Machine-learning estimates, not calculations

At the estimated r2SCAN+rVV10 level, hexagonal Pt2B(0001)/orthorhombic GeF2(101) (remark: this method failed a lab check: work of separation) shows a work of separation of 1.22 J/m².
At the estimated r2SCAN+rVV10 level, face-centered cubic Ag(110)/L21 Co2MnGe(100) shows a work of separation of 2.93 J/m².
At the estimated r2SCAN+rVV10 level, cubic HfN(100)/hexagonal HfB2(0001) shows a work of separation of 3.68 J/m².
According to estimated r2SCAN+rVV10, fluorite-type DyH2(110)/α-Al(100) has a work of separation of 1.29 J/m².
At the estimated r2SCAN+rVV10 level, TiO2(101) (I41/amd)/cubic TiNiSn(110) shows a work of separation of 1.67 J/m².
According to estimated r2SCAN+rVV10, cubic TbHg(110)/CsCl-type YbIn(111) has a work of separation of 1.88 J/m².
At the estimated r2SCAN+rVV10 level, Im-3m Fe(100) on P213 PtAl(111) shows a work of separation of 3.19 J/m².
At the estimated r2SCAN+rVV10 level, P63/mmc Lu(0001) on Pm-3m LaCd(111) shows a work of separation of 2.05 J/m².